Machine-learning estimates for known or invented materials (not first-principles results).

- AlMnLa3Se7 [R-3, rhombohedral]: ML-r²SCAN+rVV10 pressure coefficient of the band gap dE_g/dP -19 meV/GPa
- monoclinic calcium hafnium zinc sulfide (CaHf$_2$ZnS$_6$) [C2, No. 5]: ML-r²SCAN+rVV10 pressure coefficient of the band gap dE_g/dP -65 meV/GPa
- Sr3Sn2As4 [P63/mmc]: ML-r²SCAN+rVV10 pressure coefficient of the band gap dE_g/dP 13 meV/GPa
- tetragonal Ca$_3$Cu$_2$I$_2$O$_4$ [I4/mmm, No. 139]: ML-r²SCAN pressure coefficient of the band gap dE_g/dP 21 meV/GPa
- monoclinic silver zinc iridium oxide (AgZn$_2$IrO$_6$) [P2$_1$/c, No. 14]: ML-r²SCAN pressure coefficient of the band gap dE_g/dP -3 meV/GPa
- trigonal nickel zinc oxide (NiZn$_2$O$_3$) [P$\bar{3}$m1, No. 164]: ML-r²SCAN pressure coefficient of the band gap dE_g/dP 25 meV/GPa
- rhombohedral B$_{12}$Cl$_{12}$Cs$_2$ [R$\bar{3}$, No. 148]: ML-r²SCAN pressure coefficient of the band gap dE_g/dP 53 meV/GPa
- monoclinic GeO$_8$PtS$_2$ [C2/m, No. 12]: ML-r²SCAN+U pressure coefficient of the band gap dE_g/dP 7 meV/GPa
- FrNdAlS4 [P-1]: ML-r²SCAN+rVV10 (remark: 4f levels left out) pressure coefficient of the band gap dE_g/dP -75 meV/GPa
- As2SSe2 [Fddd]: ML-r²SCAN+rVV10 pressure coefficient of the band gap dE_g/dP -146 meV/GPa
- triclinic C$_{26}$H$_{10}$F$_2$O$_4$Pt$_2$ [P$\bar{1}$, No. 2]: ML-r²SCAN+rVV10 pressure coefficient of the band gap dE_g/dP -96 meV/GPa
- orthorhombic tin bromide (SnBr$_4$) [Cmmm, No. 65]: ML-r²SCAN+rVV10 pressure coefficient of the band gap dE_g/dP -168 meV/GPa
- LiIn3(HSeO3)6(SeO3)2 [R-3]: ML-r²SCAN+U pressure coefficient of the band gap dE_g/dP 45 meV/GPa
- rhombohedral C$_2$Fe$_2$La$_6$O$_{34}$TeZr$_5$ [R3, No. 146]: ML-r²SCAN+U pressure coefficient of the band gap dE_g/dP -2 meV/GPa
- MgSnMoO6 [P42nm]: ML-r²SCAN pressure coefficient of the band gap dE_g/dP 5 meV/GPa
- tetragonal BiO$_4$P [I4$_1$22, No. 98]: ML-r²SCAN+U pressure coefficient of the band gap dE_g/dP 39 meV/GPa
- rhombohedral yttrium zirconium tin oxide (Y$_4$Zr$_3$SnO$_{14}$) [R$\bar{3}$m, No. 166]: ML-r²SCAN pressure coefficient of the band gap dE_g/dP 1 meV/GPa
- triclinic SSe$_2$Si [P1, No. 1]: ML-r²SCAN+rVV10 pressure coefficient of the band gap dE_g/dP -155 meV/GPa
- Mg3Mn11Be2O16 [C2221]: ML-r²SCAN+U pressure coefficient of the band gap dE_g/dP 11 meV/GPa
- cubic perovskite F$_3$PdRb: ML-r²SCAN pressure coefficient of the band gap dE_g/dP -7 meV/GPa
- Ba3H28WC34N8 [P1]: ML-r²SCAN pressure coefficient of the band gap dE_g/dP -51 meV/GPa
- monoclinic As$_2$InO$_8$Sc [C2/c, No. 15]: ML-r²SCAN pressure coefficient of the band gap dE_g/dP 41 meV/GPa
- monoclinic O$_7$PdPtTe$_2$ [C2/m, No. 12]: ML-r²SCAN+rVV10 pressure coefficient of the band gap dE_g/dP -12 meV/GPa
- monoclinic calcium tantalum oxide (CaTa$_6$O$_{11}$) [Cc, No. 9]: ML-r²SCAN+U pressure coefficient of the band gap dE_g/dP -1 meV/GPa
- orthorhombic strontium indium oxide (SrIn$_2$O$_4$) [Fddd, No. 70]: ML-r²SCAN+rVV10 pressure coefficient of the band gap dE_g/dP 30 meV/GPa
- C9H10AgClN6O4 [P-1]: ML-r²SCAN+rVV10 pressure coefficient of the band gap dE_g/dP -75 meV/GPa
- CuWO4 [P21/c]: ML-r²SCAN pressure coefficient of the band gap dE_g/dP -20 meV/GPa
- monoclinic C$_{10}$H$_{10}$I$_4$MnSb$_2$ [C2/c, No. 15]: ML-r²SCAN+rVV10 pressure coefficient of the band gap dE_g/dP -109 meV/GPa
- monoclinic GeIrTe [P2$_1$/c, No. 14]: ML-r²SCAN pressure coefficient of the band gap dE_g/dP 18 meV/GPa
- triclinic silver gallium aluminum oxide (Ag$_8$GaAl$_7$O$_{16}$) [P$\bar{1}$, No. 2]: ML-r²SCAN pressure coefficient of the band gap dE_g/dP 18 meV/GPa